ML estimates for materials that may not exist (not calculations):

We ran ML-r2SCAN+rVV10 shifted to the HSE06 gap on C₈H₁₂CaN₂O₄S [No. 26] and found that its c-axis refractive index at 589 nm is 1.7. When Sn2ThS5 [P4/nnc] is calculated with ML-r2SCAN shifted to the HSE06 gap, the c-axis refractive index at 589 nm is 3.2. When LiSbOSe [Aem2] is calculated with ML-r2SCAN shifted to the HSE06 gap, the c-axis refractive index at 589 nm is 3.3. We ran ML-r2SCAN shifted to the HSE06 gap on GdHPo [No. 187] and found that its c-axis refractive index at 589 nm is 3.6. We ran ML-r2SCAN shifted to the HSE06 gap on La₂GaAlO₆ [No. 148] and found that its c-axis refractive index at 589 nm is 2.1. We ran ML-r2SCAN+U shifted to the HSE06 gap on Sr₃Mn₂PtO₉ [No. 166] and found that its c-axis refractive index at 589 nm is 2.9. When Cd₈Sn₄Ge₃SiP₁₆ [No. 82] is calculated with ML-r2SCAN shifted to the HSE06 gap, the c-axis refractive index at 589 nm is 3.8. We ran ML-r2SCAN shifted to the HSE06 gap on CePN3 [Cmcm] and found that its c-axis refractive index at 589 nm is 3.1. We ran ML-r2SCAN+rVV10 shifted to the HSE06 gap on C15H13ClN2O [P21] and found that its c-axis refractive index at 589 nm is 1.8. When Li2GeI4 [R-3m] is calculated with ML-r2SCAN+rVV10 shifted to the HSE06 gap, the c-axis refractive index at 589 nm is 2.6. We ran ML-r2SCAN shifted to the HSE06 gap on La₆UO₁₂ [No. 148] and found that its c-axis refractive index at 589 nm is 2.0. When CaI2 [Pbca] is calculated with ML-r2SCAN+rVV10 shifted to the HSE06 gap, the c-axis refractive index at 589 nm is 2.0. When GaPo [P-6m2] is calculated with ML-r2SCAN+rVV10 shifted to the HSE06 gap, the c-axis refractive index at 589 nm is 3.8. When CaBeZn₇Hg₇S₁₆ [No. 156] is calculated with ML-r2SCAN+rVV10 shifted to the HSE06 gap, the c-axis refractive index at 589 nm is 2.7. When LiLuMgN₂ [No. 156] is calculated with ML-r2SCAN shifted to the HSE06 gap, the c-axis refractive index at 589 nm is 2.4. When Zn₂Be₇S₈ [No. 115] is calculated with ML-r2SCAN+rVV10 shifted to the HSE06 gap, the c-axis refractive index at 589 nm is 2.4. When Na2AlGa5O5F8 [P-1] is calculated with ML-r2SCAN shifted to the HSE06 gap, the c-axis refractive index at 589 nm is 1.7. We ran ML-r2SCAN+U shifted to the HSE06 gap on BaRa₃In₂O₆F₂ [No. 8] and found that its c-axis refractive index at 589 nm is 1.9. We ran ML-r2SCAN+rVV10 shifted to the HSE06 gap on thallium selenoiodide [No. 128] and found that its c-axis refractive index at 589 nm is 3.2. We ran ML-r2SCAN+rVV10 shifted to the HSE06 gap on HgCdTe₂ [No. 160] and found that its c-axis refractive index at 589 nm is 3.3. We ran ML-r2SCAN+rVV10 shifted to the HSE06 gap on NaAgNpS₃ [No. 63] and found that its c-axis refractive index at 589 nm is 3.1. When GeSF₂ [No. 20] is calculated with ML-r2SCAN shifted to the HSE06 gap, the c-axis refractive index at 589 nm is 1.8. We ran ML-r2SCAN+U shifted to the HSE06 gap on Zn14CoVS16 [P4bm] and found that its c-axis refractive index at 589 nm is 2.4. We ran ML-r2SCAN shifted to the HSE06 gap on TlIrF₆ [No. 148] and found that its c-axis refractive index at 589 nm is 1.9.